Task: estimate the ML-r2SCAN+D3 result for amorphous Ge8Si25As29Se38 (remark: a learned potential made the glass).
Answer: estimated band gap (tail states excluded) 1.70 eV

Task: estimate the ML-r2SCAN+D3 result for amorphous As33Ge7S51Se9 (remark: a learned potential made the glass).
Answer: estimated band gap (tail states excluded) 2.09 eV

Task: estimate the ML-r2SCAN+D3 result for amorphous Sb9Ga6Se85 (remark: a learned potential made the glass).
Answer: estimated band gap (tail states excluded) 1.26 eV

Task: estimate the ML-DFT (r2SCAN) result for amorphous (Al2O3)0.667(SiO2)0.246(Sc2O3)0.088 (remark: a learned potential made the glass).
Answer: estimated electronic band gap taking tail states into account 4.28 eV

Task: estimate the ML-hybrid DFT (HSE06) result for amorphous Ge12Sb13Se75 (remark: a learned potential made the glass).
Answer: estimated band gap (tail states excluded) 1.98 eV

Task: estimate the ML-hybrid DFT (HSE06) result for amorphous Si70Mg30 oxide (remark: a learned potential made the glass).
Answer: estimated electronic band gap taking tail states into account 5.54 eV

Task: estimate the ML-DFT (r2SCAN) result for amorphous Si93Sc7 oxynitride with 21% N (remark: a learned potential made the glass).
Answer: estimated electronic band gap taking tail states into account 3.49 eV

Q: What does ML-hybrid DFT (HSE06) give for amorphous Ga16Ge12Si5S67 (remark: a learned potential made the glass)?
A: The estimated band gap (tail states excluded) is 2.88 eV.

Task: estimate the ML-hybrid DFT (HSE06) result for amorphous Ge23Si8As25Se44 (remark: a learned potential made the glass).
Answer: estimated band gap (tail states excluded) 1.96 eV

Task: estimate the ML-r2SCAN+D3 result for amorphous Ge9Si20Sb39Se32 (remark: a learned potential made the glass).
Answer: estimated band gap (tail states excluded) 1.22 eV

Task: estimate the ML-hybrid DFT (HSE06) result for amorphous (SiO2)0.701(Al2O3)0.182(Ta2O5)0.117 (remark: a learned potential made the glass).
Answer: estimated electronic band gap taking tail states into account 5.01 eV

Task: estimate the ML-DFT (r2SCAN) result for amorphous Se85Mg12Ti3 oxynitride with 30% N (remark: a learned potential made the glass).
Answer: estimated electronic band gap taking tail states into account 2.24 eV

Task: estimate the ML-hybrid DFT (HSE06) result for amorphous Si50Te50 (at.%) (remark: a learned potential made the glass).
Answer: estimated band gap (tail states excluded) 1.69 eV

Q: What does ML-hybrid DFT (HSE06) give for amorphous Ge56Au44 oxide (remark: a learned potential made the glass)?
A: The estimated electronic band gap taking tail states into account is 3.66 eV.

Task: estimate the ML-DFT (r2SCAN) result for amorphous (SiO2)0.473(Ta2O5)0.183(MgO)0.343 (remark: a learned potential made the glass).
Answer: estimated electronic band gap taking tail states into account 3.94 eV

Q: What does ML-hybrid DFT (HSE06) give for amorphous In17Si17Te48Se18 (remark: a learned potential made the glass)?
A: The estimated band gap (tail states excluded) is 1.85 eV.

Task: estimate the ML-r2SCAN+D3 result for amorphous Ge39Si14Se47 (remark: a learned potential made the glass).
Answer: estimated band gap (tail states excluded) 1.48 eV

Q: What does ML-hybrid DFT (HSE06) give for amorphous Ge22Si15As11Te52 (remark: a learned potential made the glass)?
A: The estimated band gap (tail states excluded) is 1.44 eV.

Task: estimate the ML-hybrid DFT (HSE06) result for amorphous Sr36Ta34Si20Al10 oxide (remark: a learned potential made the glass).
Answer: estimated electronic band gap taking tail states into account 5.12 eV

Task: estimate the ML-r2SCAN+D3 result for amorphous Ga13Si26Se61 (remark: a learned potential made the glass).
Answer: estimated band gap (tail states excluded) 2.12 eV

Task: estimate the ML-DFT (r2SCAN) result for amorphous (SiO2)0.598(Ta2O5)0.22(TiO2)0.183 (remark: a learned potential made the glass).
Answer: estimated electronic band gap taking tail states into account 3.56 eV

Q: What does ML-hybrid DFT (HSE06) give for amorphous Si19As25Sb7S49 (remark: a learned potential made the glass)?
A: The estimated band gap (tail states excluded) is 2.60 eV.

Q: What does ML-hybrid DFT (HSE06) give for amorphous As16Te11Se73 (remark: a learned potential made the glass)?
A: The estimated band gap (tail states excluded) is 1.89 eV.

Task: estimate the ML-r2SCAN+D3 result for amorphous Sb35S65 (remark: a learned potential made the glass).
Answer: estimated band gap (tail states excluded) 1.60 eV

Task: estimate the ML-hybrid DFT (HSE06) result for amorphous (Al2O3)0.282(MgO)0.449(TiO2)0.154(SiO2)0.115 (remark: a learned potential made the glass).
Answer: estimated electronic band gap taking tail states into account 4.65 eV

Task: estimate the ML-hybrid DFT (HSE06) result for amorphous Al0.55Si0.25Y0.11Ti0.09O0.906N0.509 (remark: a learned potential made the glass).
Answer: estimated electronic band gap taking tail states into account 3.48 eV

Q: What does ML-r2SCAN+D3 give for amorphous As13Sb12Se75 (remark: a learned potential made the glass)?
A: The estimated band gap (tail states excluded) is 1.31 eV.

Q: What does ML-hybrid DFT (HSE06) give for amorphous Ge18Sb18Ga10Se54 (remark: a learned potential made the glass)?
A: The estimated band gap (tail states excluded) is 1.91 eV.

Q: What does ML-hybrid DFT (HSE06) give for amorphous (SiO2)0.89(SrO)0.11 (remark: a learned potential made the glass)?
A: The estimated electronic band gap taking tail states into account is 5.56 eV.

Task: estimate the ML-DFT (r2SCAN) result for amorphous Si49Al45Ti6 oxynitride with 37% N (remark: a learned potential made the glass).
Answer: estimated electronic band gap taking tail states into account 2.24 eV

Task: estimate the ML-hybrid DFT (HSE06) result for amorphous Ge10Si16Te74 (remark: a learned potential made the glass).
Answer: estimated band gap (tail states excluded) 1.44 eV

Task: estimate the ML-hybrid DFT (HSE06) result for amorphous (Sc2O3)0.393(Ta2O5)0.205(SiO2)0.361(Y2O3)0.041 (remark: a learned potential made the glass).
Answer: estimated electronic band gap taking tail states into account 5.13 eV